Machine-learning estimates, not calculations

Formula	System	Theory	Migration barrier [eV]
SiC	0 state of P on interstitial sites, 3C	estimated r2SCAN	1.56